Surrogate-model predictions

According to ML-predicted r2SCAN, vacancy-assisted diffusion of substitutional Fe on Si sites in 4H-CSi (q=+1) has a migration barrier of 4.89 eV.